Task: estimate the ML-r²SCAN result for a neutral N vacancy in Li3BaSnN3 (R-3) (N-rich).
Answer: defect formation energy 1.90 eV

Task: estimate the ML-HSE06 + spin-orbit coupling result for In0.1875Ga0.8125As/In0.125Al0.375Ga0.5As on InP(110) (remark: this method failed a lab check).
Answer: hole barrier from In0.1875Ga0.8125As into In0.125Al0.375Ga0.5As 0.18 eV

Q: What does ML-r2SCAN+D4 give for triclinic As2 Ca1 O7 Sr1 (P-1)?
A: The predicted electronic band gap is 4.44 eV.

Q: What does ML-r²SCAN give for the (010) surface plane of orthorhombic As1 S2 Y3 (Immm)?
A: The workfunction is 2.43 eV.

Task: estimate the ML-r²SCAN result for Sc2Te3 (Pnma) (at 300 K).
Answer: monoisotopic lattice thermal conductivity 1.79 W m-1 K-1

Task: estimate the ML-r²SCAN result for tetragonal Mo4 V1 W5 (P4/mmm).
Answer: shear modulus 138 GPa

Task: estimate the ML-r2SCAN+rVV10 result for a single Te ↔ Se site swap in orthorhombic ordered Sb2Se1.5Te1.5 (Pmc21) (charge: 0).
Answer: swap energy ΔE_swap for two nearby atoms 0.03 eV

Q: What does ML-r2SCAN+rVV10 give for a dilute Ni solute in C (P63/mmc)?
A: The impurity solution energy relative to its pure element is 5.54 eV.

Q: What does ML-r²SCAN give for the (041) surface plane of orthorhombic C2 Pt1 Ta4 (Cmcm)?
A: The surface energy σ is 2.58 J/m2.

Task: estimate the ML-r²SCAN result for monoclinic As2 In6 Pd1 Se3 (C2/m).
Answer: intraband plasma frequency 3.45 eV

Task: estimate the ML-r2SCAN+rVV10 with HSE06 band edges result for P-4m2 AlInAs2(100) [zincblende (110)] on I-42d AgGaSe2(101).
Answer: hole barrier from AlInAs2 into AgGaSe2 0.40 eV

Q: What does ML-r2SCAN with HSE06 band edges give for 3C-SiC(110) with a Ti3AlC2 overlayer (remark: this method failed a lab check)?
A: The n-SBH is 0.48 eV.

Task: estimate the ML-r²SCAN result for LiAlCl4 (I41/a) (at 300 K).
Answer: monoisotopic lattice thermal conductivity 0.82 W m-1 K-1

Task: estimate the ML-r²SCAN result for monoclinic Li2SO4·H2O (P21).
Answer: effective mass of holes 18.4 mₑ

Q: What does ML-HSE06 + spin-orbit coupling give for the junction between Ge0.90625Si0.09375 and Si0.625Ge0.25Sn0.125 (substrate: InAs(110)) (remark: this method failed a lab check)?
A: The hole barrier from Si0.09375Ge0.90625 into Si0.625Ge0.25Sn0.125 is 0.24 eV.

Task: estimate the ML-r²SCAN result for GaN(0001) with a Nb2Se overlayer.
Answer: interfacial energy γ 0.75 J/m2